Machine-learning estimates, not calculations

Task: estimate the ML-estimated r2SCAN+rVV10 result for cubic NdSb(100) on orthorhombic Y3Ge5(001).
Answer: ideal work of separation 1.03 J m⁻²

Task: estimate the ML-estimated r2SCAN+rVV10 result for Re(0001) on Ni2Si(101) (Co2Si structure) (remark: this method has passed no lab check, and failed one on pairs that react).
Answer: ideal work of separation 4.61 J m⁻²

Task: estimate the ML-estimated r2SCAN+rVV10 result for tetragonal Ni3P(110) on hexagonal LiPd(10-10).
Answer: ideal work of separation 2.91 J m⁻²

Q: What does ML-estimated r2SCAN+rVV10 give for Ir(111) on NbSi2(11−21) (C40 structure) (remark: this method has passed no lab check, and failed one on pairs that react)?
A: The ideal work of separation is 5 J m⁻².

Task: estimate the ML-estimated r2SCAN+rVV10 result for Mo(110) on Mo5Si3(101) (W5Si3 structure) (remark: this method has passed no lab check, and failed one on pairs that react).
Answer: ideal work of separation 4.67 J m⁻²

Q: What does ML-estimated r2SCAN+rVV10 give for P-3m1 SiTe2(01-11) on I41/amd Sn(100)?
A: The ideal work of separation is 0.56 J m⁻².

Task: estimate the ML-estimated r2SCAN+rVV10 result for cubic Mo(110) on rhombohedral TeO3(01-12) (remark: this method failed a lab check: work of separation).
Answer: ideal work of separation 6.79 J m⁻²

Q: What does ML-estimated r2SCAN+rVV10 give for cubic YMg(110) on monoclinic Pt3Si(110)?
A: The ideal work of separation is 3.78 J m⁻².

Task: estimate the ML-estimated r2SCAN+rVV10 result for K(110) on ThO2(111) (fluorite structure) (remark: this method failed a lab check: a work of adhesion's change between two substrates).
Answer: ideal work of separation 0.29 J m⁻²

Task: estimate the ML-estimated r2SCAN+rVV10 result for cubic Li(110) on orthorhombic TiGe2(010).
Answer: ideal work of separation 1.64 J m⁻²

Task: estimate the ML-estimated r2SCAN+rVV10 result for cubic YMg(100) on cubic LaPt2(110).
Answer: ideal work of separation 3.48 J m⁻²

Task: estimate the ML-estimated r2SCAN+rVV10 result for cubic Pt(110) on triclinic Ca2V2O7(001) (remark: this method failed a lab check: work of separation).
Answer: ideal work of separation 1.26 J m⁻²

Q: What does ML-estimated r2SCAN+rVV10 give for cubic Nb(111) on tetragonal Y2BiO2(001)?
A: The ideal work of separation is 2.92 J m⁻².

Q: What does ML-estimated r2SCAN+rVV10 give for monoclinic CuAl(11-2) on cubic VTc(100)?
A: The ideal work of separation is 4.32 J m⁻².

Task: estimate the ML-estimated r2SCAN+rVV10 result for Pnma ScAlO3(001) on Pnma Sr3SiO(100).
Answer: ideal work of separation 0.97 J m⁻²

Task: estimate the ML-estimated r2SCAN+rVV10 result for cubic HoHg(110) on orthorhombic Sr2PdO3(001) (remark: this method failed a lab check: work of separation).
Answer: ideal work of separation 1.68 J m⁻²

Task: estimate the ML-estimated r2SCAN+rVV10 result for hexagonal Ti2AlC(0001) on tetragonal HfH2(112).
Answer: ideal work of separation 2.89 J m⁻²

Q: What does ML-estimated r2SCAN+rVV10 give for orthorhombic RuB2(110) on cubic ZrRh3(110)?
A: The ideal work of separation is 4.79 J m⁻².

Task: estimate the ML-estimated r2SCAN+rVV10 result for cubic NdS(100) on TaN(11-20) (P-6m2).
Answer: ideal work of separation 2.08 J m⁻²

Q: What does ML-estimated r2SCAN+rVV10 give for cubic Ti3AlN(100) on hexagonal WN(0001)?
A: The ideal work of separation is 4.89 J m⁻².

Q: What does ML-estimated r2SCAN+rVV10 give for monoclinic Pt3Si(11-1) on cubic YPtSb(100) (remark: this method failed a lab check: work of separation)?
A: The ideal work of separation is 2.61 J m⁻².

Q: What does ML-estimated r2SCAN+rVV10 give for cubic Ti2C(100) on cubic TiTc(110)?
A: The ideal work of separation is 4.1 J m⁻².

Task: estimate the ML-estimated r2SCAN+rVV10 result for tetragonal ThOSe(001) on cubic BaZrO3(110).
Answer: ideal work of separation 1.11 J m⁻²

Task: estimate the ML-estimated r2SCAN+rVV10 result for cubic ZrW2(110) on cubic Au(100).
Answer: ideal work of separation 4.23 J m⁻²